A fitted model's guesses for possibly hypothetical materials (not calculations)

Formula & Space group & System & Functional & Remark & Result \\
\hline
MoSeS & R3m & F on Se's site, in the growth that favours it most & ML-r2SCAN+rVV10 with HSE06 band edges & further charges may be stable & midgap formation energy 1.35 eV \\
CsCl-type uranium monobismuthide & - & - & ML-r2SCAN+rVV10 & - & bulk modulus B 70 GPa \\
triclinic CrIn$_{2}$FeBi$_{2}$O$_{11}$ & P-1, triclinic & - & ML-r2SCAN+U & - & bulk modulus B 144 GPa \\
LiBeAs & F-43m & - & ML-DFT (r2SCAN) & - & static dielectric constant ε$_{0}$ 12.8 \\